Neural-network predictions for real and hypothetical materials (not simulated directly)

## monoclinic Y<sub>20</sub>Rb<sub>3</sub>CsSe<sub>32</sub> in C2/m
ML-r²SCAN+rVV10 results
electron band mass: 0.77 m_e